Estimates, from a fitted model

For each compound: ML-estimated C44 [GPa]; ML-estimated thermal conductivity κ [W/(m K)]; ML-estimated formation enthalpy [eV/atom]; ML-estimated nanoindentation hardness [GPa]; ML-estimated Debye temperature [kelvin]
Pb3Ru2(GeO4)3: 39.9 2.3 -1.49 6.2 319
Tb3Ni4Fe4: 40.6 11 -0.25 5.3 268
Nb0.38Te2Mo0.62: 19.7 4.4 -0.38 2.2 179
Mn<sub>3</sub>Sb<sub>6.17</sub>Cl<sub>0.83</sub>: 25.2 5.0 -0.29 2.6 229
Ta<sub>1.74</sub>Fe<sub>1.26</sub>O<sub>4</sub> (Fd-3m): 77 3.2 -2.40 10 390
Au<sub>0.9</sub>Co<sub>0.1</sub>: 44.4 66 0.06 1.9 165
KLi<sub>0.95</sub>Na<sub>0.05</sub>SO<sub>4</sub>: 20.2 1.5 -2.14 1.7 390
B<sub>2</sub>Ca<sub>3</sub>O<sub>12</sub>Ti<sub>3</sub>: 52 3.0 -3.24 9 589
Zr<sub>0.8</sub>W<sub>0.2</sub>C<sub>0.94</sub>: 184 19 -0.88 26 641
Nb0.54Mo0.46: 54 110 -0.13 3.8 363
Zr0.6Ti0.4Se0.9 (P-6m2): 108 4.6 -1.39 5.3 400
Fe0.9Mn0.1 (Fm-3m): 125 35 0.00 3.3 437
Pb<sub>0.23</sub>Bi<sub>0.77</sub>: 12.0 7.9 -0.03 0.45 103
ErTl<sub>6</sub>PO<sub>13</sub>: 36.5 1.5 -1.53 4.5 258
Ir<sub>0.82</sub>Au<sub>0.18</sub>: 160 77 0.13 2.3 330
ZrEu<sub>3</sub>H<sub>3</sub>O<sub>5</sub>: 38.0 2.8 -2.57 5.6 351